Rough figures, taken from calculations and perturbed at random

formula & space group & case & method & remark & result \\
\hline
low quartz (silica) & - & F–N defect pair (FO–NO) & approximate HSE & F_O–N_O(+1) has rearranged away from the named sites; F_O–N_O(0) has rearranged away from the named sites & (+1/0) thermodynamic transition level above the valence band edge 0.68 eV \\
wurtzite gallium nitride & P63mc, hexagonal & P–vacancy defect pair (PN–VN) & approximate HSE & - & (+1/0) thermodynamic transition level above the valence band edge 2.6 eV \\
monoclinic hafnia & P21/c, monoclinic & Lu–N defect pair (LuHf–NO) & approximate HSE & the host may rearrange around Lu_Hf–N_O(+3); the host may rearrange around Lu_Hf–N_O(+2) & (+3/+2) thermodynamic transition level above the valence band edge 1.34 eV \\
zinc-blende gallium arsenide & - & B–N defect pair (BGa–NAs) & approximate HSE & B_Ga–N_As(-2) has rearranged away from the named sites & (0/-2) thermodynamic transition level above the valence band edge 0.9 eV \\
HfZrO4 & Pc & Sc on Hf's site next to Ti on Hf's site, an ordered alloy & approximate HSE & the host may rearrange around Sc_Hf–Ti_Hf(+1) & (+1/0) thermodynamic transition level above the valence band edge 0.27 eV \\
zinc-blende SiGe & F-43m, cubic & P–Sb defect pair (PGe–SbSi), modeled as an ordered alloy & approximate HSE & - & (+1/0) thermodynamic transition level above the valence band edge 0.41 eV \\
tetragonal STO & I4/mcm, tetragonal & Fe–vacancy defect pair (FeTi–VO) & approximate HSE & sensitive to the host's soft mode; the perfect host can distort, which the reference lacks & (+1/0) thermodynamic transition level above the valence band edge 3.33 eV \\
beta-silicon nitride & - & Ti dopant on a Si site (TiSi) & approximate HSE & - & (-1/-2) thermodynamic transition level above the valence band edge 5.36 eV \\
monoclinic gallium(III) oxide & - & C–Ti defect pair (CO–TiGa) & approximate HSE & the host may rearrange around C_O–Ti_Ga(+5); C_O–Ti_Ga(+5) may not be converged & (+5/+3) thermodynamic transition level above the valence band edge 1.96 eV \\
silicon-I & - & Ga–Zn defect pair (GaSi–ZnSi) & approximate HSE & - & (0/-1) thermodynamic transition level above the valence band edge -0.04 eV \\
baddeleyite (zirconium dioxide) & - & Cl–Ta defect pair (ClO–TaZr) & approximate HSE & - & (0/-2) thermodynamic transition level above the valence band edge 5.15 eV \\
rutile tin dioxide & - & Al–In defect pair (AlSn–InSn) & approximate HSE & the host may rearrange around Al_Sn–In_Sn(+1) & (+1/0) thermodynamic transition level above the valence band edge 0.13 eV \\